{"compound": "amorphous Al44In36Zn20 oxide", "method": "ML-r²SCAN+rVV10", "remark": "a learned potential made the glass", "Young's modulus [GPa]": 116}
{"compound": "amorphous Sn65Al21Mg14 oxide", "method": "ML-r²SCAN+rVV10", "remark": "a learned potential made the glass", "Young's modulus [GPa]": 137}
{"compound": "amorphous Si76Mg15Li9 oxide", "method": "ML-r²SCAN+rVV10", "remark": "a learned potential made the glass", "Young's modulus [GPa]": 71}
{"compound": "amorphous Nb0.54Lu0.27Al0.14Hf0.05O2.065", "method": "ML-r²SCAN+rVV10", "remark": "a learned potential made the glass", "Young's modulus [GPa]": 93}
{"compound": "amorphous HfYZrOxNy (Hf:Y:Zr = 44:37:19, O:N = 72:28)", "method": "ML-r²SCAN+rVV10", "remark": "a learned potential made the glass", "Young's modulus [GPa]": 135}
{"compound": "Fe48Mo10W42 glass", "method": "ML-DFT-r2SCAN", "remark": "a learned potential made the glass; the modulus is about 15% above a fully relaxed glass's", "Young's modulus [GPa]": 179}
{"compound": "amorphous C46H28N4Nb22 (2.733 g/cm3)", "method": "ML-r²SCAN+rVV10", "remark": "a learned potential made the glass", "Young's modulus [GPa]": 353}
{"compound": "amorphous Hf0.88P0.06Nb0.06O2.06", "method": "ML-r²SCAN+rVV10", "remark": "a learned potential made the glass", "Young's modulus [GPa]": 137}
{"compound": "amorphous La42Ta25Zr22Al11 oxide", "method": "ML-r²SCAN+rVV10", "remark": "a learned potential made the glass", "Young's modulus [GPa]": 98}
{"compound": "Ni64P11Si15Zr10 glass", "method": "ML-DFT-r2SCAN", "remark": "a learned potential made the glass; the modulus is about 15% above a fully relaxed glass's", "Young's modulus [GPa]": 134}
{"compound": "amorphous Ge4In9Sb12Se75", "method": "ML-r²SCAN+rVV10", "remark": "a learned potential made the glass", "Young's modulus [GPa]": 18.8}
{"compound": "amorphous Sn0.51La0.23Mg0.19Ga0.07O1.66", "method": "ML-r²SCAN+rVV10", "remark": "a learned potential made the glass", "Young's modulus [GPa]": 111}
{"compound": "amorphous Hf23S68Te9", "method": "ML-r²SCAN+rVV10", "remark": "a learned potential made the glass", "Young's modulus [GPa]": 34.8}
{"compound": "amorphous Ge48Se40Si7Ti5", "method": "ML-r²SCAN+rVV10", "remark": "a learned potential made the glass", "Young's modulus [GPa]": 40.9}
{"compound": "amorphous H25Si33N35O7 at 2.063 g/cm³", "method": "ML-r²SCAN+rVV10", "remark": "a learned potential made the glass", "Young's modulus [GPa]": 81}
{"compound": "amorphous Sn0.43Zn0.4Zr0.17O1.6", "method": "ML-r²SCAN+rVV10", "remark": "a learned potential made the glass", "Young's modulus [GPa]": 119}